Neural-network predictions for possibly hypothetical materials (not first-principles results):

According to ML-DFT-r2SCAN, the (210) surface plane of Ba$_3$CdO$_4$ (space group Pmn2$_1$) has an E$_{surf}$ of 0.50 J/m2.

According to an ML model of a dielectric-dependent hybrid with spin–orbit coupling, the β-AlGaO$_3$–β-Al$_{1.5}$In$_{0.25}$Ga$_{0.25}$O$_3$ heterointerface on β-AlGaO$_3$(010) (remark: this method failed a lab check) has a ΔE$_c$ (β-Al$_{1.5}$In$_{0.25}$Ga$_{0.25}$O$_3$ relative to β-AlGaO$_3$) of -0.19 eV.

At the ML-DFT-r2SCAN level, the TaPd$_2$–c-BN(110) interface shows an interfacial energy of 3.80 J/m2.

At the ML model of a dielectric-dependent hybrid with spin–orbit coupling level, the NaNbO$_3$–BiScO$_3$ heterointerface on PbSnO$_3$(001) (remark: this method failed a lab check) shows a ΔE$_v$ (NaNbO$_3$ relative to BiScO$_3$) of -0.40 eV.

At the ML-RPBE level, the (010) surface plane of CoGeSe (space group Pbca) shows a RPBE E$_{ad}$(CH$_3$) of 0.79 eV.

At the ML-DFT-r2SCAN level, LiPt3Be2 (space group P4/mmm) shows an estimated VBM–CBM gap of 0.00 eV.

At the ML-r2SCAN with hybrid band edges level, a-Si$_{0.8}$Sc$_{0.2}$O$_{1.63}$N$_{0.18}$ deposited on Ga$_2$AsSb (remark: a learned potential made the glass; this method failed a lab check) shows an electron tunneling barrier of 3.68 eV.

At the ML-DFT-r2SCAN level, amorphous Si58La42 oxynitride with 40% N (remark: a learned potential made the glass) shows an estimated E$_g$ (with band tails) of 3.14 eV.

According to ML-r2SCAN, quasi-harmonic to first order, TaAlCo$_{12}$MoW (space group P$\bar{6}$m2) has a r²SCAN orientation-averaged coefficient of linear thermal expansion at 300 K of 10.3 ×10⁻⁶ K⁻¹.

At the ML-r2SCAN+D3 level, a-Te$_{79}$S$_{21}$ (remark: a learned potential made the glass) shows an energy of formation (E$_{form}$) of 0.10 eV per atom.

At the ML-DFT-r2SCAN level, La/Al-doped SiO₂ glass (11 cation % La and 1 cation % Al) (remark: a learned potential made the glass) shows an energy of formation (E$_{form}$) of -3.01 eV per atom.

According to ML-DFT-r2SCAN, MnGa$_3$ (space group Pm$\bar{3}$m) has a ΔE$_f$ of -0.06 eV per atom.

According to ML-r2SCAN+rVV10, Aem2 Bi2TeO5(100) on Ia-3 Pr2O3(110) (remark: this method failed a lab check) has an interface separation energy of 1.01 J/m2.

According to ML-r2SCAN+rVV10 with HSE06 band edges, the orthorhombic In$_4$Se$_3$(010)/rhombohedral CuAlO$_2$(01$\bar{1}$2) heterointerface has a ΔE$_v$ (In$_4$Se$_3$ relative to CuAlO$_2$) of 1.26 eV.

According to ML-r2SCAN+rVV10, Si$_{12}$H$_{19}$BO$_3$ (space group P$\bar{1}$) has an average electron effective mass of 2.57 m0.

According to ML-DFT-r2SCAN, SrCoP (space group P6$_3$/mmc) has an electron-phonon resistivity at 300 K of 42.8 μΩ cm.